Estimates for ideal, clean interfaces

[surrogate r2SCAN+rVV10] film of SnO2(100) (P42/mnm) on SrF2(110) (Fm-3m): work of separation = 0.94 J/m²
[surrogate r2SCAN+rVV10] film of CoGe(100) (C2/m) on MgBr2(0001) (P-3m1) (remark: this method failed a lab check: work of separation): work of separation = 0.24 J/m²
[surrogate r2SCAN+rVV10] Fd-3m Bi2Sn2O7(110) on Fm-3m RbH(110): work of separation = 1.04 J/m²
[surrogate r2SCAN+rVV10] film of DyH2(110) (Fm-3m) on TaMoN(001) (P4/nmm): work of separation = 1.69 J/m²
[surrogate r2SCAN+rVV10] film of HfRu(111) (Pm-3m) on ZrTe3(001) (P21/m): work of separation = 2.33 J/m²
[surrogate r2SCAN+rVV10] film of NbRu(101) (P4/mmm) on ScSi(111) (Cmcm): work of separation = 3.49 J/m²
[surrogate r2SCAN+rVV10] film of ZnSnP2(100) (I-42d) on PbTiO3(110) (Pm-3m): work of separation = 1.05 J/m²
[surrogate r2SCAN+rVV10] film of Sm2O2Se(01-11) (P-3m1) on ZnS(100) (F-43m): work of separation = 0.67 J/m²
[surrogate r2SCAN+rVV10] Fm-3m Li2S(111) on P-3m1 Ge2As2Te5(0001): work of separation = 0.35 J/m²
[surrogate r2SCAN+rVV10] Pnma CoB(110) on Pm-3m VRh3(100): work of separation = 5.41 J/m²
[surrogate r2SCAN+rVV10] film of Hf5Si3(0001) (P63/mcm) on W(110) (Im-3m): work of separation = 4.68 J/m²
[surrogate r2SCAN+rVV10] film of ZrTe(10-11) (P-6m2) on ScNi2(110) (Fd-3m): work of separation = 3.1 J/m²
[surrogate r2SCAN+rVV10] Fm-3m Ag(111) on Pm-3m TmIn3(100): work of separation = 1.84 J/m²
[surrogate r2SCAN+rVV10] Im-3m Ta(111) on I4/mmm Pa(110): work of separation = 4.25 J/m²
[surrogate r2SCAN+rVV10] Fm-3m NaCl(100) on Pn-3m Ag2O(110): work of separation = 0.65 J/m²
[surrogate r2SCAN+rVV10] film of Ti5Si3(10-10) (P63/mcm) on Zn(10-10) (P63/mmc): work of separation = 3.3 J/m²
[surrogate r2SCAN+rVV10] film of YSe(100) (Fm-3m) on GaAs(100) (F-43m) (remark: this method failed a lab check: work of separation): work of separation = 1.12 J/m²
[surrogate r2SCAN+rVV10] film of Fe(110) (Im-3m) on SrIn2P2(0001) (P63/mmc) (remark: this method failed a lab check: work of separation): work of separation = 2.06 J/m²
[surrogate r2SCAN+rVV10] P63mc AlN(0001)B on R-3c Al2O3(0001): work of separation = 2.47 J/m²
[surrogate r2SCAN+rVV10] film of La(0001) (P63/mmc) on Ra(110) (Im-3m): work of separation = 0.96 J/m²
[surrogate r2SCAN+rVV10] film of Ag(110) (Fm-3m) on NdSe(100) (Fm-3m): work of separation = 1.36 J/m²
[surrogate r2SCAN+rVV10] film of Ir3Si(001) (I4/mcm) on C(0001) (P63/mmc): work of separation = 0.5 J/m²
[surrogate r2SCAN+rVV10] film of Ni3N(0001) (P6322) on BaTiO3(010) (Amm2) (remark: this method failed a lab check: work of separation): work of separation = 1.43 J/m²
[surrogate r2SCAN+rVV10] film of WSi2(110) (I4/mmm) on CuSbS2(001) (Pnma) (remark: this method failed a lab check: work of separation): work of separation = 1.37 J/m²
[surrogate r2SCAN+rVV10] Fm-3m Ag(110) on Fd-3m Bi2Ir2O7(110): work of separation = 1.53 J/m²
[surrogate r2SCAN+rVV10] film of V3B2(100) (P4/mbm) on ScSb(100) (Fm-3m): work of separation = 2.94 J/m²
[surrogate r2SCAN+rVV10] P21212 Pd7Se4(110) on P63/mmc Ta4AlC3(0001): work of separation = 3.84 J/m²
[surrogate r2SCAN+rVV10] film of TaB2(10-12) (P6/mmm) on HfB2(10-11) (P6/mmm): work of separation = 3.31 J/m²
[surrogate r2SCAN+rVV10] film of Au(111) on Sb2O3(100) (remark: this method failed a lab check: a work of adhesion's change between two substrates): work of separation = 0.57 J/m²
[surrogate r2SCAN+rVV10] film of Zn(0001) on B-terminated MgB2(10−14) (remark: this method has passed no lab check, and failed one on pairs that react): work of separation = 1.42 J/m²
[surrogate r2SCAN+rVV10] film of NiAl(111) (Pm-3m) on Cu2O(111) (Pn-3m) (remark: this method failed a lab check: work of separation): work of separation = 2.84 J/m²
[surrogate r2SCAN+rVV10] film of NbIr(100) (P4/mmm) on ZrS(001) (P4/nmm): work of separation = 2.27 J/m²